According to ML-r2SCAN meta-GGA, monoclinic RbGaSi7Sb2 (space group P2_1/c, monoclinic) has a mean lattice thermal conductivity with one isotope of each element at 300 K by the Boltzmann equation in r2SCAN of 5 W/(m K).

According to ML-r2SCAN meta-GGA, triclinic C8H9Cl2NO4 (space group P-1, triclinic) has a mean lattice thermal conductivity with one isotope of each element at 300 K by the Boltzmann equation in r2SCAN of 1.3 W/(m K).

At the ML-r2SCAN meta-GGA level, orthorhombic Na2CdSiSe2Te2 (space group Fmm2, orthorhombic) (at a temperature of 300 K) shows an isotopically pure lattice thermal conductivity of 0.6 W/(m K).

According to ML-r2SCAN meta-GGA, Na2TaNbO4 (space group P-6m2) (temperature: 300) has a mean lattice thermal conductivity with one isotope of each element at 300 K by the Boltzmann equation in r2SCAN of 33 W/(m K).

At the ML-r2SCAN meta-GGA level, cubic Lu3Cu3Bi4 (space group I-43d, cubic) (at a temperature of 300 K) shows an isotopically pure lattice thermal conductivity of 1.5 W/(m K).

According to ML-r2SCAN meta-GGA, Gd2MoO6 (space group C2/c) (at 300 K) has an isotopically pure lattice thermal conductivity of 2.6 W/(m K).

At the ML-r2SCAN+rVV10 level, monoclinic Y6BeI12 (space group Pc, monoclinic) (temperature: 300) shows a mean lattice thermal conductivity with one isotope of each element at 300 K by the Boltzmann equation in r2SCAN of 0.7 W/(m K).

At the ML-r2SCAN+rVV10 level, Sr7Sn6PbS18 (space group P-1) (at 300 K) shows an isotopically pure lattice thermal conductivity of 0.8 W/(m K).

At the ML-r2SCAN meta-GGA level, orthorhombic K3CuSnSi3 (space group Pmn2_1, orthorhombic) shows a mean lattice thermal conductivity with one isotope of each element at 300 K by the Boltzmann equation in r2SCAN of 0.6 W/(m K).

At the ML-r2SCAN+rVV10 level, hexagonal Ce3AlTiS7 (space group P6_3, hexagonal) (at a temperature of 300 K) shows an isotopically pure lattice thermal conductivity of 1.9 W/(m K).

At the ML-r2SCAN meta-GGA level, CdZn3S4 (space group R3m) (temperature: 300) shows a mean lattice thermal conductivity with one isotope of each element at 300 K by the Boltzmann equation in r2SCAN of 12 W/(m K).

According to ML-r2SCAN+rVV10, monoclinic Rb4TeSCl12 (space group C2, monoclinic) has a mean lattice thermal conductivity with one isotope of each element at 300 K by the Boltzmann equation in r2SCAN of 0.4 W/(m K).

At the ML-r2SCAN meta-GGA level, trigonal Mg2NiO3 (space group P-3m1, trigonal) (at a temperature of 300 K) shows an isotopically pure lattice thermal conductivity of 26 W/(m K).

According to ML-r2SCAN+U, triclinic RbBaSmSO6 (space group P-1, triclinic) (at a temperature of 300 K) has an isotopically pure lattice thermal conductivity of 1.4 W/(m K).

According to ML-r2SCAN meta-GGA, Ba15LiMg7BIr7O45 (space group P21) (at 300 K) has an isotopically pure lattice thermal conductivity of 1.9 W/(m K).

According to ML-r2SCAN+rVV10, rhombohedral NaFeO3 (space group R-3, rhombohedral) has a mean lattice thermal conductivity with one isotope of each element at 300 K by the Boltzmann equation in r2SCAN of 10 W/(m K).

According to ML-r2SCAN+U, orthorhombic BaFeScO4 (space group Imma, orthorhombic) (at a temperature of 300 K) has an isotopically pure lattice thermal conductivity of 4 W/(m K).

According to ML-r2SCAN meta-GGA, LuAP perovskite (at a temperature of 300 K) has an isotopically pure lattice thermal conductivity of 11 W/(m K).

According to ML-r2SCAN meta-GGA, trigonal ordered Mg0.2Zn0.8S (space group P3m1, trigonal) has a mean lattice thermal conductivity with one isotope of each element at 300 K by the Boltzmann equation in r2SCAN of 20 W/(m K).

At the ML-r2SCAN meta-GGA level, monoclinic K2Na3Fe5Se10 (space group C2/c, monoclinic) shows a mean lattice thermal conductivity with one isotope of each element at 300 K by the Boltzmann equation in r2SCAN of 0.4 W/(m K).

According to ML-r2SCAN meta-GGA, orthorhombic Al2ZnSi6Te13 (space group Fdd2, orthorhombic) (temperature: 300) has a mean lattice thermal conductivity with one isotope of each element at 300 K by the Boltzmann equation in r2SCAN of 0.6 W/(m K).

At the ML-r2SCAN meta-GGA level, orthorhombic Ba2Mn2OTe2F2 (space group Pba2, orthorhombic) (at a temperature of 300 K) shows an isotopically pure lattice thermal conductivity of 1.7 W/(m K).

According to ML-r2SCAN+rVV10, monoclinic Cu5SiNiWO10 (space group Cm, monoclinic) (at a temperature of 300 K) has an isotopically pure lattice thermal conductivity of 1.6 W/(m K).

According to ML-r2SCAN meta-GGA, triclinic Rb2Li2GeW2O10 (space group P1, triclinic) (at a temperature of 300 K) has an isotopically pure lattice thermal conductivity of 0.9 W/(m K).